Surrogate-model predictions (not first-principles results).

amorphous Sr70Ta15Y15 oxide by ML-r²SCAN with HSE06's shift (remark: a learned potential made the glass; this method failed a lab check) -> estimated band gap energy by the Tauc method 4.59 eV
amorphous Al34Si34Hf32 oxide by ML-r²SCAN with HSE06's shift (remark: a learned potential made the glass; this method failed a lab check) -> estimated band gap energy by the Tauc method 6.02 eV
AsSeS glass (atomic ratio As:Se:S = 47:36:17) by ML-r²SCAN with HSE06's shift (remark: a learned potential made the glass; this method failed a lab check) -> estimated band gap energy by the Tauc method 1.58 eV
Si–Ge–B–O glass (22.9 at.% Si, 6.2 at.% Ge, 5.1 at.% B and 65.8 at.% O) by ML-r²SCAN with HSE06's shift (remark: a learned potential made the glass; this method failed a lab check) -> estimated band gap energy by the Tauc method 6.36 eV
amorphous Si79Zr21 oxynitride with 50% N by ML-r²SCAN with HSE06's shift (remark: a learned potential made the glass; this method failed a lab check) -> estimated band gap energy by the Tauc method 3.75 eV
amorphous Ge76Si14Na10 oxide by ML-r²SCAN with HSE06's shift (remark: a learned potential made the glass; this method failed a lab check) -> estimated band gap energy by the Tauc method 4.71 eV
Hf–Zr–Al–O–N glass (29.8 at.% Hf, 7 at.% Zr, 1.9 at.% Al, 30.6 at.% O and 30.6 at.% N) by ML-r²SCAN with HSE06's shift (remark: a learned potential made the glass; this method failed a lab check) -> estimated band gap energy by the Tauc method 3.17 eV
amorphous Nb72La28 oxide by ML-r²SCAN with HSE06's shift (remark: a learned potential made the glass; this method failed a lab check) -> estimated band gap energy by the Tauc method 4.38 eV
amorphous Ti74Hf26 oxide by ML-r²SCAN with HSE06's shift (remark: a learned potential made the glass; this method failed a lab check) -> estimated band gap energy by the Tauc method 4.09 eV
GeSiSbSe glass (atomic ratio Ge:Si:Sb:Se = 16:29:32:23) by ML-r²SCAN with HSE06's shift (remark: a learned potential made the glass; this method failed a lab check) -> estimated band gap energy by the Tauc method 0.55 eV
Si–Li–Hf–O glass (23.6 at.% Si, 9.5 at.% Li, 5 at.% Hf and 61.9 at.% O) by ML-r²SCAN with HSE06's shift (remark: a learned potential made the glass; this method failed a lab check) -> estimated band gap energy by the Tauc method 6.43 eV
Si–Y–O–N glass (34.8 at.% Si, 4.7 at.% Y, 27.8 at.% O and 32.6 at.% N) by ML-r²SCAN with HSE06's shift (remark: a learned potential made the glass; this method failed a lab check) -> estimated band gap energy by the Tauc method 4.75 eV
Te–Sn–B–Ga–O glass (15.4 at.% Te, 9.1 at.% Sn, 6 at.% B, 4.6 at.% Ga and 64.9 at.% O) by ML-r²SCAN with HSE06's shift (remark: a learned potential made the glass; this method failed a lab check) -> estimated band gap energy by the Tauc method 3.59 eV
GaGeSe glass (atomic ratio Ga:Ge:Se = 7:25:68) by ML-r²SCAN with HSE06's shift (remark: a learned potential made the glass; this method failed a lab check) -> estimated band gap energy by the Tauc method 1.60 eV
Al–P–O glass (24.1 at.% Al, 11.3 at.% P and 64.5 at.% O) by ML-r²SCAN with HSE06's shift (remark: a learned potential made the glass; this method failed a lab check) -> estimated band gap energy by the Tauc method 6.53 eV
amorphous La49Al25Si15Hf11 oxide by ML-r²SCAN with HSE06's shift (remark: a learned potential made the glass; this method failed a lab check) -> estimated band gap energy by the Tauc method 5.79 eV
amorphous Al89Nb8W3 oxide by ML-r²SCAN with HSE06's shift (remark: a learned potential made the glass; this method failed a lab check) -> estimated band gap energy by the Tauc method 4.43 eV
Al–Ti–P–O glass (14.3 at.% Al, 10.2 at.% Ti, 9.6 at.% P and 65.9 at.% O) by ML-r²SCAN with HSE06's shift (remark: a learned potential made the glass; this method failed a lab check) -> estimated band gap energy by the Tauc method 4.37 eV
Ta–Ge–O glass (23 at.% Ta, 6.5 at.% Ge and 70.5 at.% O) by ML-r²SCAN with HSE06's shift (remark: a learned potential made the glass; this method failed a lab check) -> estimated band gap energy by the Tauc method 4.80 eV
Ba–Al–Nb–O glass (15.9 at.% Ba, 15.1 at.% Al, 8.7 at.% Nb and 60.3 at.% O) by ML-r²SCAN with HSE06's shift (remark: a learned potential made the glass; this method failed a lab check) -> estimated band gap energy by the Tauc method 4.95 eV
amorphous Al89Ba11 oxynitride with 68% N by ML-r²SCAN with HSE06's shift (remark: a learned potential made the glass; this method failed a lab check) -> estimated band gap energy by the Tauc method 3.77 eV
melt-quenched amorphous Si–Sb–Te (42 at.% Si, 18 at.% Sb and 40 at.% Te) by ML-r²SCAN with HSE06's shift (remark: a learned potential made the glass; this method failed a lab check) -> estimated band gap energy by the Tauc method 0.78 eV
Zr–Al–Si–O–N glass (27.2 at.% Zr, 6.3 at.% Al, 5.9 at.% Si, 30.3 at.% O and 30.3 at.% N) by ML-r²SCAN with HSE06's shift (remark: a learned potential made the glass; this method failed a lab check) -> estimated band gap energy by the Tauc method 3.29 eV
amorphous Y48Si42Al10 oxide by ML-r²SCAN with HSE06's shift (remark: a learned potential made the glass; this method failed a lab check) -> estimated band gap energy by the Tauc method 6.22 eV
GeTeSe glass (atomic ratio Ge:Te:Se = 21:22:57) by ML-r²SCAN with HSE06's shift (remark: a learned potential made the glass; this method failed a lab check) -> estimated band gap energy by the Tauc method 1.28 eV
Te–Si–Ti–O glass (21.3 at.% Te, 7.3 at.% Si, 4.7 at.% Ti and 66.7 at.% O) by ML-r²SCAN with HSE06's shift (remark: a learned potential made the glass; this method failed a lab check) -> estimated band gap energy by the Tauc method 3.67 eV
amorphous Ba61B39 oxide by ML-r²SCAN with HSE06's shift (remark: a learned potential made the glass; this method failed a lab check) -> estimated band gap energy by the Tauc method 4.92 eV
Ba–Ge–O glass (21 at.% Ba, 19.4 at.% Ge and 59.7 at.% O) by ML-r²SCAN with HSE06's shift (remark: a learned potential made the glass; this method failed a lab check) -> estimated band gap energy by the Tauc method 4.60 eV
Lu–Si–O–N glass (26.2 at.% Lu, 12.3 at.% Si, 56.6 at.% O and 4.9 at.% N) by ML-r²SCAN with HSE06's shift (remark: a learned potential made the glass; this method failed a lab check) -> estimated band gap energy by the Tauc method 4.93 eV
amorphous Sb67Hf27Y6 oxide by ML-r²SCAN with HSE06's shift (remark: a learned potential made the glass; this method failed a lab check) -> estimated band gap energy by the Tauc method 3.45 eV
Hf–Ge–Ta–O glass (18.4 at.% Hf, 7.1 at.% Ge, 6.8 at.% Ta and 67.8 at.% O) by ML-r²SCAN with HSE06's shift (remark: a learned potential made the glass; this method failed a lab check) -> estimated band gap energy by the Tauc method 5.06 eV
Si–W–Hf–O glass (13.4 at.% Si, 12.5 at.% W, 3.2 at.% Hf and 70.8 at.% O) by ML-r²SCAN with HSE06's shift (remark: a learned potential made the glass; this method failed a lab check) -> estimated band gap energy by the Tauc method 4.36 eV